melt-quenched amorphous S-Sb-Ga-Se (25 at.% Sb, 16 at.% Ga and 10 at.% Se, balance S)
functional: ML-HSE06
remark: a learned potential made the glass
predicted gap without tail states: 2.11 eV

amorphous Al51Si39Sr10 oxynitride with 13% N
functional: ML-r2SCAN
remark: a learned potential made the glass
predicted gap with tail states: 3.63 eV